ML estimates for materials that may not exist:

Q: What does ML-r2SCAN give for crystalline Pt3Ni deposited on amorphous HfO2 (remark: a learned potential made the glass; this method failed a lab check)?
A: The effective metal work function is 5.19 eV.

Q: What does ML-r2SCAN give for Nb3Pd deposited on amorphous HfO2 (remark: a learned potential made the glass; this method failed a lab check)?
A: The effective metal work function is 3.85 eV.

Q: What does ML-r2SCAN give for largely disordered LaMo on amorphous ZrO2 (remark: a learned potential made the glass; this method failed a lab check)?
A: The effective metal work function is 3.50 eV.

Q: What does ML-r2SCAN give for IrCa on amorphous ZrO2 (remark: a learned potential made the glass; this method failed a lab check)?
A: The effective metal work function is 3.59 eV.

Task: estimate the ML-r2SCAN result for Y3Au deposited on amorphous ZrO2, with 4.5 interfacial O atoms per nm² (remark: a learned potential made the glass; this method failed a lab check).
Answer: effective metal work function 3.49 eV

Q: What does ML-r2SCAN give for MgW on amorphous ZrO2 (remark: a learned potential made the glass; this method failed a lab check)?
A: The effective metal work function is 3.54 eV.

Q: What does ML-r2SCAN give for crystalline Ta3ZrN4 on amorphous Al2O3 (remark: a learned potential made the glass; this method failed a lab check)?
A: The effective metal work function is 4.69 eV.

Task: estimate the ML-r2SCAN result for largely disordered Cd3Mo deposited on amorphous ZrO2 (remark: a learned potential made the glass; this method failed a lab check).
Answer: effective metal work function 3.89 eV

Task: estimate the ML-r2SCAN result for NbSi3 on amorphous SiO2 (remark: a learned potential made the glass; this method failed a lab check).
Answer: effective metal work function 4.31 eV

Task: estimate the ML-r2SCAN result for crystalline W3Os deposited on amorphous HfO2, with 7 interfacial O atoms per nm² (remark: a learned potential made the glass; this method failed a lab check).
Answer: effective metal work function 4.69 eV

Task: estimate the ML-r2SCAN result for Ti deposited on amorphous SiO2 (remark: a learned potential made the glass; this method failed a lab check).
Answer: effective metal work function 3.75 eV

Task: estimate the ML-r2SCAN result for crystalline Ir3Pb on amorphous Al2O3 with 2 O/nm² between them (remark: a learned potential made the glass; this method failed a lab check).
Answer: effective metal work function 5.15 eV

Q: What does ML-r2SCAN give for HfV deposited on amorphous HfO2, with 2 interfacial O atoms per nm² (remark: a learned potential made the glass; this method failed a lab check)?
A: The effective metal work function is 3.56 eV.

Q: What does ML-r2SCAN give for Sr3Ru on amorphous Al2O3 (remark: a learned potential made the glass; this method failed a lab check)?
A: The effective metal work function is 3.25 eV.

Task: estimate the ML-r2SCAN result for V3Fe deposited on amorphous HfO2 (remark: a learned potential made the glass; this method failed a lab check).
Answer: effective metal work function 3.80 eV

Q: What does ML-r2SCAN give for crystalline Hf3CaN4 deposited on amorphous HfO2 (remark: a learned potential made the glass; this method failed a lab check)?
A: The effective metal work function is 3.36 eV.

Task: estimate the ML-r2SCAN result for Zn3Co deposited on amorphous SiO2 (remark: a learned potential made the glass; this method failed a lab check).
Answer: effective metal work function 3.93 eV

Q: What does ML-r2SCAN give for crystalline HfAlC2 deposited on amorphous Al2O3 (remark: a learned potential made the glass; this method failed a lab check)?
A: The effective metal work function is 3.64 eV.

Q: What does ML-r2SCAN give for crystalline Ti3ZrC4 on amorphous Al2O3 with 4.5 O/nm² between them (remark: a learned potential made the glass; this method failed a lab check)?
A: The effective metal work function is 3.68 eV.

Q: What does ML-r2SCAN give for crystalline Ni3W deposited on amorphous HfO2 (remark: a learned potential made the glass; this method failed a lab check)?
A: The effective metal work function is 4.30 eV.

Task: estimate the ML-r2SCAN result for AlAg deposited on amorphous HfO2 (remark: a learned potential made the glass; this method failed a lab check).
Answer: effective metal work function 3.51 eV

Task: estimate the ML-r2SCAN result for crystalline W3NbC4 deposited on amorphous HfO2 (remark: a learned potential made the glass; this method failed a lab check).
Answer: effective metal work function 4.17 eV

Q: What does ML-r2SCAN give for Ti3Pd on amorphous Al2O3 (remark: a learned potential made the glass; this method failed a lab check)?
A: The effective metal work function is 3.81 eV.

Task: estimate the ML-r2SCAN result for Bi3Pd deposited on amorphous ZrO2, with 7 interfacial O atoms per nm² (remark: a learned potential made the glass; this method failed a lab check).
Answer: effective metal work function 5.09 eV

Q: What does ML-r2SCAN give for HfLa deposited on amorphous SiO2 (remark: a learned potential made the glass; this method failed a lab check)?
A: The effective metal work function is 3.11 eV.

Task: estimate the ML-r2SCAN result for Os3Ru deposited on amorphous HfO2 (remark: a learned potential made the glass; this method failed a lab check).
Answer: effective metal work function 4.38 eV

Task: estimate the ML-r2SCAN result for Pt3Tc deposited on amorphous HfSiO4 (remark: a learned potential made the glass; this method failed a lab check).
Answer: effective metal work function 5.19 eV

Task: estimate the ML-r2SCAN result for crystalline Zr3WN4 deposited on amorphous HfSiO4, with 7 interfacial O atoms per nm² (remark: a learned potential made the glass; this method failed a lab check).
Answer: effective metal work function 4.76 eV

Q: What does ML-r2SCAN give for WSc on amorphous SiO2 (remark: a learned potential made the glass; this method failed a lab check)?
A: The effective metal work function is 3.33 eV.

Task: estimate the ML-r2SCAN result for In3Pd on amorphous SiO2 (remark: a learned potential made the glass; this method failed a lab check).
Answer: effective metal work function 4.03 eV

Task: estimate the ML-r2SCAN result for Nb3Ni on amorphous ZrO2 (remark: a learned potential made the glass; this method failed a lab check).
Answer: effective metal work function 3.95 eV

Q: What does ML-r2SCAN give for crystalline Ta3IrN4 deposited on amorphous HfSiO4 (remark: a learned potential made the glass; this method failed a lab check)?
A: The effective metal work function is 5.06 eV.